README: all listed values are machine-learned estimates of what the stated method would give and should not be cited as calculations or measurements. Some random noise has been added.

If you need the segregation energy (energy change on moving the dopant from inside the semiconductor to its most stable interface site) for Nb3Ga on Si (111) with As at a site normally held by Si at the interface (remark: an idealized interface), ML-r2SCAN gives -0.9 eV.
The ML-r2SCAN prediction for the segregation energy (minimum dopant energy over interface sites minus its energy within the semiconductor) of the Sc interstitial at the interface between Hf5Sn3 and Ge (100) (remark: an idealized interface) is about -2.9 eV.
In the case of an interface between PtSi (MnP type) and Ge (110) containing B substituting for Ge (remark: an idealized interface), the segregation energy (final minus initial energy as the dopant leaves the semiconductor interior for the best interface site) from ML-r2SCAN is -0.23 eV.
With exchange and correlation described by ML-r2SCAN+rVV10, the relaxed adhesion energy (work per area to split the interface, minimized over which surface keeps the impurity) for the Sb (0001)/Mo-terminated Mo3Si (001) junction incorporating N at 10.5 atoms per nm² (remark: this method has passed no lab check, and failed one on pairs that react) is about 0.4 J m⁻².
For a Ge_{Ga}-Crᵢ pair in 3C-GaP, the ML-HSE06 binding energy of the complex (positive means attraction) for neutral defects is about 0.3 eV.
Within the ML-HSE06 approximation, the binding energy of the complex for neutral pair from neutral constituents (isolated defects minus complex) for S on Ge's site next to interstitial Hf in zinc-blende SiGe (F-43m, an ordered alloy) takes the value 1.6 eV.
The ML-HSE06 functional places the binding energy of the added interstitial for the defect in diamond cubic Si (Fd3̄m) made by adding an extra Zr atom between lattice sites to a single S3V defect (remark: all defects neutral) at 2.6 eV.
With exchange and correlation described by ML-r2SCAN+rVV10, the impurity-modified work of separation for a layer of Ir (111) on a substrate of CeO2 (111) with B at 0.62 monolayer coverage sandwiched between them (remark: this method failed a lab check: a work of adhesion's change between two substrates) is 3.48 J m⁻².
In this work, the bulk-to-interface transfer energy (dopant energy at the best interface site minus that in the semiconductor) for the V5Si3/Ge (100) heterointerface hosting Cl at an interstitial site (remark: an idealized interface) at the ML-r2SCAN level is about -3.2 eV.
The ML-HSE06 result for the sequential binding energy (energy with which the preformed neutral cluster holds one further neutral interstitial) of a vacancy whose nearest neighbours include four Ge in diamond cubic Si (Fd-3m) with an extra Ag atom between lattice sites attached is 3.9 eV.
